Wherever a method is named below, the value is a machine-learned estimate of what it would give, not a calculation or measurement. Some random noise has been added.

Going by ML-HSE06, the defect-pair binding energy (all species neutral, positive for attraction) for substitutional Br on the Ge site and substitutional Ba on the Si site side by side in SiGe, ordered as zinc blende (the real alloy is random) should be about 3.54 eV.
Note on substitutional Co on the Ge site immediately neighbouring the Zn interstitial in SiGe: association energy (energy released on pairing, with all species neutral) with ML-HSE06 is 2.1 eV.
Based on ML-HSE06, the neutral binding energy (referenced to the two isolated neutral defects, positive if pairing is favoured) for Mn at a site normally held by Si directly beside the Sb-on-Si substitution in SiGe is estimated at 1.4 eV.
Property: binding energy (separated minus paired, all defects neutral); system: the nearest-neighbour pair of Ni substituting for Ge and the Be_Ge substitutional defect in germanium; ML-HSE06 value: -0.1 eV.
With the ML-HSE06 functional, the defect-pair binding energy (all species neutral, positive for attraction) for an interstitial Hf atom immediately neighbouring Zr at a site normally held by Ge in SiGe, ordered as zinc blende (the real alloy is random) works out to 1.6 eV.
The entry for an extra Li atom between lattice sites trapped by a cluster of four B substituted next to a vacancy in Si (Fd-3m) records the ML-HSE06 neutral-interstitial binding energy as 1.5 eV.
[ML-HSE06] The interstitial trapping energy for the Zn2V cluster in germanium after capturing the O interstitial (remark: all defects neutral) is about 2.1 eV.
The ML-HSE06 result for the defect-pair binding energy of O on the Ge sublattice directly beside Zn occupying one Ge site in SiGe (F-43m) (remark: all defects neutral) is 1.14 eV.
Turning to interstitial F held at the InV cluster in germanium (remark: all defects neutral), the ML-HSE06 interstitial-to-cluster binding energy amounts to 1.9 eV.
The value we adopt for the ML-HSE06 pair binding energy (energy of the isolated neutral defects minus that of the neutral pair) of W on the Si sublattice immediately neighbouring the Ni_i defect in SiGe is 1.2 eV.
ML-HSE06 predicts the neutral complex binding energy for an interstitial Pt atom as a nearest neighbour of Cd on the Ge sublattice in Ge (Fd-3m) to be 1.51 eV.
Property: binding energy (drop in energy from two distant neutral defects to one neutral pair); system: a substitutional Cl atom adjacent to Si on the Ge sublattice in Ge; ML-HSE06 value: about 0.44 eV.
For reference, the ML-HSE06 binding energy (neutral pair relative to its separate neutral parts, positive if bound) for SiGe, ordered as zinc blende (the real alloy is random) with substitutional Cr on the Ge site sitting right next to the Cu-on-Ge substitution is 0.4 eV.
Going by ML-HSE06, the defect binding energy (pair and separate parts all uncharged, positive means bound) for one Ru atom in place of a host Ge atom with Cr on the Si sublattice as its nearest neighbour in SiGe (F-43m) should be 1.1 eV.
Q: What is the ML-HSE06 pair dissociation energy (energy needed to split the neutral pair into isolated neutral defects) for a single Sb atom replacing Si immediately neighbouring a single Nb interstitial in SiGe (F-43m)? A: 0.35 eV.
With ML-HSE06, the interstitial trapping energy (energy before capture minus energy after, neutral charge states throughout) for the N_i defect bound to a complex of one vacancy and one Sb on adjoining lattice sites in silicon is about 3.6 eV.
